Estimated by a model fitted to DFT

When Cu3Ge(100) [Pmmn] on a TmTl(111) [Pm-3m] substrate is calculated with ML-estimated r2SCAN+rVV10, the work of separation is 2.18 J/m^2. When CuRhO2(01-12) [R-3m] on a Mg2SiO4(100) [Pnma] substrate is calculated with ML-estimated r2SCAN+rVV10, the work of separation is 1.53 J/m^2. We ran ML-estimated r2SCAN+rVV10 on In(101) [I4/mmm] on a PaIr3(110) [Pm-3m] substrate and found that its work of separation is 3.65 J/m^2. When Zr2Ni(110) [I4/mcm] on a PaN(111) [Fm-3m] substrate is calculated with ML-estimated r2SCAN+rVV10, the work of separation is 3.27 J/m^2. We ran ML-estimated r2SCAN+rVV10 on Al(111) on Sb2O3(100) (valentinite structure) (remark: this method failed a lab check: a work of adhesion's change between two substrates) and found that its work of separation is 0.27 J/m^2. We ran ML-estimated r2SCAN+rVV10 on YSe(100) [Fm-3m] on an AlSb(100) [F-43m] substrate (remark: this method failed a lab check: work of separation) and found that its work of separation is 1.15 J/m^2. We ran ML-estimated r2SCAN+rVV10 on ScSi(010) [Cmcm] on a Ni(100) [Fm-3m] substrate and found that its work of separation is 3.47 J/m^2. We ran ML-estimated r2SCAN+rVV10 on I4/mcm TiSb2(101) on P63/mmc MoS2(0001) (remark: this method failed a lab check: work of separation) and found that its work of separation is 0.45 J/m^2. When Ni3C(01-12) [R-3c] on a CoAl(110) [Pm-3m] substrate is calculated with ML-estimated r2SCAN+rVV10, the work of separation is 4.28 J/m^2. We ran ML-estimated r2SCAN+rVV10 on the interface between Sn(100) and anti-CdI2-type Nb2C(0001) (remark: this method has passed no lab check, and failed one on pairs that react) and found that its work of separation is 3.26 J/m^2. When CaUO4(01-12) [R-3m] on a Sb2Te3(0001) [R-3m] substrate is calculated with ML-estimated r2SCAN+rVV10, the work of separation is 0.24 J/m^2. We ran ML-estimated r2SCAN+rVV10 on the interface between RuAl(110) and sinoite-type Si2N2O(010) (remark: this method failed its lab check) and found that its work of separation is 2.3 J/m^2. We ran ML-estimated r2SCAN+rVV10 on PdSb2(111) [Pa-3] on a Ti2O3(0001) [R-3c] substrate and found that its work of separation is 1.73 J/m^2. When LuRh2(111) [Fd-3m] on a TaB2(0001) [P6/mmm] substrate is calculated with ML-estimated r2SCAN+rVV10, the work of separation is 5.59 J/m^2. When TaB2(0001) [P6/mmm] on a TaNi3(010) [Pmmn] substrate is calculated with ML-estimated r2SCAN+rVV10, the work of separation is 5.6 J/m^2. When V(100) [Im-3m] on a GaS(0001) [P6_3/mmc] substrate is calculated with ML-estimated r2SCAN+rVV10 (remark: this method failed a lab check: work of separation), the work of separation is 2.6 J/m^2.